# A fitted model's guesses

| Crystal | Symmetry | Functional | Hole mass [m_e] |
|---|---|---|---|
| Sr3Pu2CoRhO12 | P1 | ML-r2SCAN+U | 4.6 |
| CaNi2Sn2O7 | I4/mmm | ML-r2SCAN+U | 2.04 |
| HfRb2S4 | #61 | ML-r2SCAN+rVV10 | 2.43 |
| SnNaKF6 | #60 | ML-r2SCAN meta-GGA | 29.0 |